Estimates, from a fitted model

Columns: ML-estimated lattice constant a [nm]; ML-estimated room-temperature thermal conductivity [W m⁻¹ K⁻¹]; ML-estimated energy of formation [eV/atom]; ML-estimated Debye temperature [kelvin]
trigonal Cr0.94Pt0.06Te2 (P-3m1): 0.4009 3.87 -0.31 190
cubic DyGeCu2 (Fm-3m): 0.661 21.2 -0.53 306
O(FeZn)6 (P6/mmm): 0.5538 12.0 -0.23 367
tetragonal BiRb2Cl6 (I41/amd): 1.002 0.495 -1.55 146
CsNbSe2 (P63/mmc): 0.3781 2.13 -1.15 240
hexagonal InCoLa3Se7 (P63): 1.069 0.86 -1.61 216
hexagonal YMn6Sn1.5Ge4.5 (P6/mmm): 0.5099 5.9 -0.31 387
hexagonal Yb5Si3 (P63/mcm): 0.824 1.75 -0.70 229
tetragonal SnCePO (P4/nmm): 0.4186 2.25 -1.90 264
hexagonal W0.95Ge0.05B2 (P63/mmc): 0.2995 44.4 -0.32 639
rhombohedral SnCr3Cu2S8 (R-3m): 0.900 1.41 -0.73 317
trigonal Al2TmSi2 (P-3m1): 0.4154 39.3 -0.43 381
cubic Mg3Lu (Pm-3m): 0.5961 51 -0.08 302
tetragonal Dy4Te3Si2O7 (I41/amd): 0.748 2.54 -2.95 308
hexagonal PdZnPr (P-62m): 0.735 12.2 -0.69 204
hexagonal Ru3Ge (P63/mmc): 0.4900 17.3 -0.10 400
cubic Cu3Sb (Pm-3m): 0.4450 40.5 -0.02 257
cubic Zn2SnAgF7 (Fd-3m): 0.863 0.85 -2.26 264
cubic Mn3CeTe4 (Pm-3n): 0.5654 1.34 -0.85 192
rhombohedral TbCsSe2 (R-3m): 0.4252 1.63 -2.00 204
cubic Ba0.71Ca0.29ZrO3 (Pm-3m): 0.4414 3.56 -3.68 541
hexagonal SnCdSr (P-62m): 0.662 1.48 -0.52 223
ZrCo2Sb (Fm-3m): 0.6219 17.2 -0.54 360
CsAgMgF6 (Fd-3m): 0.958 1.39 -2.48 250